Rough figures, taken from calculations and perturbed at random.

Note that the approximate PBE0 E_b (energy cost of separating the pair) for Hf_{In}^{•} + W_{In}^{••} ⇌ (Hf_{In}-W_{In})^{•••} for Hf on In's site next to W on In's site in InGaZnO4 (P2/m, an ordered alloy) is -0.70 eV.
The E_b (energy cost of separating the pair) for Ga_{Mg}^{•} + N_{O}^{•} ⇌ (Ga_{Mg}-N_{O})^{••} for Ga on Mg's site next to N on O's site in MgO (Fm-3m), according to approximate HSE06, is -0.73 eV.
Approximate HSE06 | As on Si's site next to interstitial O in zinc-blende SiGe (F-43m, an ordered alloy) (remark: As_Si–O_i(+1) can rearrange into a lower defect) | E_b (energy cost of separating the pair) for As_{Si}^{•} + O_{i}^{×} ⇌ (As_{Si}-O_{i})^{•} | -0.06 eV
Within approximate PBE0, the E_b (energy cost of separating the pair) for N_{B}′ + N_{B}^{×} ⇌ (N_{B}-N_{B})′ for N on B's site next to N on B's site in h-BN (P63/mmc) (remark: the host may rearrange around N_B–N_B(-1); the host may rearrange around N_B(-1)) comes to 0.8 eV.
Turning to a defect pair of a substitutional In atom and a Li interstitial defect in c-elemental silicon, the approximate r²SCAN E_b (energy cost of separating the pair) for In_{Si}′ + Li_{i}^{•} ⇌ (In_{Si}-Li_{i})^{×} amounts to 0.61 eV.
Density functional theory with approximate HSE06 puts the E_b (energy cost of separating the pair) for Vac_{O}^{••} + H_{i}^{•} + 2 e⁻ ⇌ (Vac_{O}-H_{i})^{•} for a defect pair of an O vacancy defect and a H interstitial defect in antiferrodistortive strontium titanium oxide (remark: sensitive to the host's soft mode; the perfect host can distort, which the reference lacks; the atom fills the vacancy) at about 1.98 eV.
For reference, the approximate HSE06 E_b (energy cost of separating the pair) for Fermi energy at the valence band edge for Be on Ga's site next to Sn on In's site in CuAu-I ordered InGaAs2 (P-4m2, an ordered alloy) (remark: Be_Ga–Sn_In(0) can rearrange into a lower defect) is 0.49 eV.
The approximate HSE06 E_b (energy cost of separating the pair) for Fermi energy at the valence band edge for C on N's site next to a vacancy of O in Si2N2O (Cmc21) is -0.38 eV.
Next is a defect pair of F incorporated on the O sublattice and Sc incorporated on the Hf sublattice in monoclinic ordered Hf0.5Zr0.5O2 (Pc, ordered alloy), where approximate r²SCAN puts the E_b (energy cost of separating the pair) for F_{O}′ + Sc_{Hf}′ ⇌ (F_{O}-Sc_{Hf})′′ at about -0.2 eV.
The E_b (energy cost of separating the pair) for Si_{Al}^{•} + Te_{As}^{•} + 2 e⁻ ⇌ (Si_{Al}-Te_{As})^{×} for a defect pair of Si incorporated on the Al sublattice and Te incorporated on the As sublattice in zinc-blende aluminium arsenide (F-43m), according to approximate HSE06, is 1.20 eV.
Approximate r²SCAN E_b (energy cost of separating the pair) for Vac_{O}^{•} + Vac_{O}^{•} ⇌ (Vac_{O}-Vac_{O})^{••} for a defect pair of an O vacancy defect and an O vacancy defect in monoclinic ordered Hf0.5Zr0.5O2 (Pc, ordered alloy): -0.25 eV.
The E_b (energy cost of separating the pair) for Na_{Zn}′ + H_{i}′ ⇌ (Na_{Zn}-H_{i})′′ for a defect pair of Na incorporated on the Zn sublattice and a H interstitial defect in sphalerite (zinc(II) sulfide), according to approximate r²SCAN, is about 0.14 eV.
The approximate r²SCAN number for the E_b (energy cost of separating the pair) for Hf_{Si}^{×} + Na_{i}′ ⇌ (Hf_{Si}-Na_{i})′ of a defect pair of Hf incorporated on the Si sublattice and a Na interstitial defect in alpha-quartz silicon dioxide (P3_221) (remark: the host may rearrange around Hf_Si–Na_i(-1); the host may rearrange around Na_i(-1)) is about 1.2 eV.
The approximate HSE06 number for the E_b (energy cost of separating the pair) for Cl_{O}^{•} + Fe_{Ga}′ ⇌ (Cl_{O}-Fe_{Ga})^{×} of a defect pair of Cl incorporated on the O sublattice and Fe incorporated on the Ga sublattice in beta-gallia (C2/m) is about 0.8 eV.
As for Au on Si's site next to interstitial Cr in diamond cubic Si (Fd-3m), the E_b (energy cost of separating the pair) for Au_{Si}′ + Cr_{i}^{×} ⇌ (Au_{Si}-Cr_{i})′ with approximate r²SCAN comes out at about 1.4 eV.
For a defect pair of C incorporated on the O sublattice and Ca incorporated on the Al sublattice in alpha-aluminium oxide (R-3c), the approximate r²SCAN E_b (energy cost of separating the pair) for C_{O}′ + Ca_{Al}′ ⇌ (C_{O}-Ca_{Al})′′ is -0.7 eV.
